formula & space group & functional & result \\
\hline
hexagonal Sr₃AsSe₄Br & P6₃mc & ML-r2SCAN and r2SCAN+rVV10 & electronic permittivity 5.10 \\
KYC3 & Imm2 & ML-DFT-r2SCAN & electronic permittivity by r2SCAN 5.16 \\